| Formula | Theory | Remark | n-type Schottky barrier [eV] |
|---|---|---|---|
| film of hexagonal Zr5Si3(10-10) on monoclinic ScAl3N4(010) [wurtzite (11-20)] | ML-r2SCAN+rVV10 with HSE06 band edges | this method failed a lab check | 1.98 |
| film of monoclinic NbSb2(20-1) on α-Li2O(111) | ML-r2SCAN+rVV10 with HSE06 band edges | this method failed a lab check | 5.34 |
| film of monoclinic NbAs2(001) on scheelite-type CaWO4(001) | ML-r2SCAN+rVV10 with HSE06 band edges | this method failed a lab check | 0.85 |
| film of 3C-Ag(100) on cubic BeS(110) | ML-r2SCAN+rVV10 with HSE06 band edges | this method failed a lab check | 1.40 |
| R32 Ni3Se2(10-11) on I4/mmm Ba2ZrO4(001) | ML-r2SCAN+rVV10 with HSE06 band edges | this method failed a lab check | 2.49 |
| film of TaN(11-20) [P-62m] on tetragonal AgTaF6(001), fit 3 | ML-r2SCAN+rVV10 with HSE06 band edges | this method failed a lab check | 3.00 |
| film of hexagonal Ru(0001) on tetragonal PbClF(001) | ML-r2SCAN+rVV10 with HSE06 band edges | this method failed a lab check | 0.99 |
| film of tetragonal TiAlN2(001) [rock salt (100)] on cubic C(111), fit 2 | ML-r2SCAN+rVV10 with HSE06 band edges | this method failed a lab check | 4.25 |
| film of tetragonal TiAl3(101) on trigonal MgI2(0001) | ML-r2SCAN+rVV10 with HSE06 band edges | this method failed a lab check | 1.06 |
| film of hexagonal Hf(10-10) on trigonal MgI2(0001) | ML-r2SCAN+rVV10 with HSE06 band edges | this method failed a lab check | 0.55 |
| film of hexagonal Hf2S(10-10) on monoclinic TiS3(001) | ML-r2SCAN+rVV10 with HSE06 band edges | this method failed a lab check | 0.16 |
| film of cubic Laves phase NdMg2(100) on cubic CaO(100) | ML-r2SCAN+rVV10 with HSE06 band edges | this method failed a lab check; 4f levels left out | 1.20 |
| Immm V3B4(001) on Fd-3m Si(110), fit 4 | ML-r2SCAN+rVV10 with HSE06 band edges | this method failed a lab check | 0.68 |
| film of B2 ThTe(110) on wurtz-stannite Cu2MgSiSe4(110) | ML-r2SCAN+rVV10 with HSE06 band edges | this method failed a lab check | 0.61 |
| film of cubic ScPt(110) on trigonal Nd2O2Se(0001), fit 2 | ML-r2SCAN+rVV10 with HSE06 band edges | this method failed a lab check; 4f levels left out | 0.87 |
| film of cubic ZrC(100) on NaCl-type NaI(100) | ML-r2SCAN+rVV10 with HSE06 band edges | this method failed a lab check | 2.19 |
| film of orthorhombic Cu3Sn(100) on t-ZrO2(100) | ML-r2SCAN+rVV10 with HSE06 band edges | this method failed a lab check | 2.01 |
| film of face-centered cubic Al(110) on tetragonal BaAu2O4(110) | ML-r2SCAN+rVV10 with HSE06 band edges | this method failed a lab check | 0.94 |
| film of tetragonal Pd4Se(001) on orthorhombic SrSnO3(010) | ML-r2SCAN+rVV10 with HSE06 band edges | this method failed a lab check | 1.27 |
| film of hexagonal Cd(10-10) on tetragonal WO3(001), fit 2 | ML-r2SCAN+rVV10 with HSE06 band edges | this method failed a lab check | -0.57 |
| film of body-centered cubic Li(100) on bixbyite Ho2O3(100) | ML-r2SCAN+rVV10 with HSE06 band edges | this method failed a lab check; 4f levels left out | 0.84 |
| film of face-centered cubic Rh(111) on tetragonal LaOF(101) | ML-r2SCAN+rVV10 with HSE06 band edges | this method failed a lab check | 3.59 |
| film of tetragonal TaMoN(001) on orthorhombic CaNb2O4(010) | ML-r2SCAN+rVV10 with HSE06 band edges | this method failed a lab check | 1.87 |
| film of CaF2-type NiSi2(111) on rhombohedral NiBr2(0001) | ML-r2SCAN+rVV10 with HSE06 band edges | this method failed a lab check | 1.08 |
| film of antifluorite Ir2P(100) on rhombohedral Sb2Te3(0001) | ML-r2SCAN+rVV10 with HSE06 band edges | this method failed a lab check | -0.14 |
| film of tetragonal ZrSiS(001) on cubic CdTe(100) | ML-r2SCAN+rVV10 with HSE06 band edges | this method failed a lab check | 0.94 |
| Imm2 Cu2GeTe3(010) on I-42d CuGaTe2(110) | ML-r2SCAN+rVV10 with HSE06 band edges | this method failed a lab check | 0.91 |
| film of rutile-type IrO2(100) on tetragonal ZnF2(110) | ML-r2SCAN+rVV10 with HSE06 band edges | this method failed a lab check | 2.17 |
| film of hexagonal Mg(0001) on hexagonal GaN(11-20) | ML-r2SCAN+rVV10 with HSE06 band edges | this method failed a lab check | 1.14 |
| I41md NbAs(001) on P-3m1 CaI2(0001) | ML-r2SCAN+rVV10 with HSE06 band edges | this method failed a lab check | 0.82 |
| P63mc Ru7B3(0001) on Pmc21 AlGaN2(100) [wurtzite (11-20)] | ML-r2SCAN+rVV10 with HSE06 band edges | this method failed a lab check | 2.06 |
| film of MgCu2-type HfMo2(110) on hexagonal InGaO3(0001) | ML-r2SCAN+rVV10 with HSE06 band edges | this method failed a lab check | -0.29 |